Within ML-r2SCAN shifted to the HSE06 gap, K2PtS2 (Cmc21) is found to have a refractive index in the long-wavelength limit of 2.24.
Cs3Na2PdCl9 (P-3m1) was studied in ML-r2SCAN shifted to the HSE06 gap, where its refractive index in the long-wavelength limit equals 1.96.
Within ML-r2SCAN+rVV10 shifted to the HSE06 gap, Sb2Sn2Se5 (P-3m1) is found to have a refractive index in the long-wavelength limit of 5.57.
Within ML-r2SCAN+rVV10 shifted to the HSE06 gap, Sr2OTe (Cmcm) is found to have a refractive index in the long-wavelength limit of 2.19.
RhTi(PO4)2 (C2) was studied in ML-r2SCAN+U shifted to the HSE06 gap, where its refractive index in the long-wavelength limit equals 2.00.
INaH2Br4 (P-6m2) was studied in ML-r2SCAN+rVV10 shifted to the HSE06 gap, where its refractive index in the long-wavelength limit equals 1.95.
Within ML-r2SCAN shifted to the HSE06 gap, SrCa2F7 (Cm) is found to have a refractive index in the long-wavelength limit of 1.63.
Within ML-r2SCAN+rVV10 shifted to the HSE06 gap, C11H10Ru2 (P-1) is found to have a refractive index in the long-wavelength limit of 2.15.